ML-r²SCAN gives the (201) surface of Y2ScGaO [P4/mmm] a surface energy per unit area of 1.2 J m-2. ML-r2SCAN with HSE06's shift gives amorphous Ti70Ca16Si14 oxynitride with 17% N (remark: a learned potential made the glass; this method failed a lab check) a predicted Tauc gap of 3.6 eV. ML-r²SCAN predicts that the (102) tetragonal GaHgMgCuTe4 surface [I-4] has a surface energy per unit area of 0.3 J m-2. ML-r²SCAN gives tetragonal ordered In0.2Ga0.4Al0.4 [P4/mbm] a plasma frequency of 8.9 eV. ML-r²SCAN gives non-crystalline Mg0.47Si0.26Ta0.17Al0.1O1.565 (remark: a learned potential made the glass) a formation energy of -3.0 eV/atom. ML-r²SCAN predicts that an Al3Hf gate on a-HfO2, with 7 O/nm² at the interface (remark: a learned potential made the glass; this method failed a lab check) has a WF_eff of 3.5 eV. ML-r²SCAN predicts that orthorhombic hafnium platinum antimonide (Hf3PtSb7) [Pnma] has a predicted energy gap of 0.0 eV. ML-r2SCAN+rVV10 with HSE06 band edges predicts that monolayer ZrNCl on VN(100) (remark: this method failed a lab check) has an Ec − EF at the interface of 0.1 eV. ML-r2SCAN+rVV10 predicts that a Pd (110) contact to single-layer ZrS2 has a rigid work of separation of 1.8 J m-2. an ML model of a dielectric-dependent hybrid+SOC predicts that β-Ga0.75Al1.25O3/β-Al0.5In0.25Ga1.25O3, pseudomorphic on β-Al0.75Ga1.25O3(001) (remark: this method failed a lab check) has a valence band step from the second layer to the first layer of -0.3 eV. ML-r2SCAN+rVV10 predicts that the (20-3) surface of monoclinic bismuth copper tungsten oxide (BiCuW2O8) [C2/m] has a VBM depth below vacuum of 5.7 eV. ML-r2SCAN with HSE06 band edges predicts that a Mo-on-Te antisite defect (Mo_Te) in monoclinic Mo2BaTeO9 [P2_1] (in the growth environment that most promotes this defect) (remark: further charges may be stable) has a defect formation enthalpy with the Fermi energy at midgap of 1.5 eV. ML-r2SCAN+rVV10 gives P63/mmc Be(0001) on Fddd TiSi2(111), fit 3 (remark: this method failed a lab check) a work of separation of 2.1 J m-2. ML-PBEsol+U predicts that orthorhombic calcium zinc oxide (Ca2ZnO3) [Immm] has a static dielectric constant ε0 of 31. ML-HSE06 gives a F atom occupying a S lattice site (F_S) in hexagonal cesium nickel sulfide (Cs2Ni3S4) [P6_3/mmc] (remark: further charges may be stable) a trap level Et − Ev (0/1+) of 0.7 eV. ML-r2SCAN+rVV10 gives hexagonal CsSbTe2 [P-62m] (remark: without LO-TO splitting) a top zone-centre optical mode of 165 cm^-1. ML-GGA-PBEsol predicts that tetragonal Pd8Fe3GaCdGd [P-4m2] has a modulus of elasticity in shear of 51 GPa. ML-RPBE predicts that the (10-11) surface of Fe3GaSb [P-6m2] has an adsorption energy of atomic hydrogen at the GGA-RPBE level of -0.4 eV. ML-r2SCAN+rVV10 gives Sn and Mg on each other's sites in monoclinic ordered MgSnAs1.5P0.5 [C2] (charge: 0) an energy cost of swapping two nearby atoms of 0.8 eV. ML-r²SCAN predicts that the (100) orthorhombic Ba3GeBi3Sb2Au6 surface [Amm2] has a surface energy per unit area of 0.5 J m-2. an ML model of the study of adsorption in HSE06 (starting from r2SCAN's structures) gives the (111) surface of orthorhombic Nd2Zn5Sn intermetallic [Cmcm] a HSE06 adsorption energy of NH3 of -0.9 eV. ML-r2SCAN+rVV10 with HSE06 band edges predicts that Fm-3m SrO (100) on a Pbcm TlF (100) substrate has a valence band step from the substrate to the film of 1.0 eV. ML-r2SCAN+D3 gives non-crystalline As45Ge6S10Te39 (remark: a learned potential made the glass) a formation energy of 0.1 eV/atom. ML-r2SCAN+rVV10 predicts that monoclinic sodium tin selenide (Na2Sn2Se3) [Cc] has a me* of 0.5 mₑ.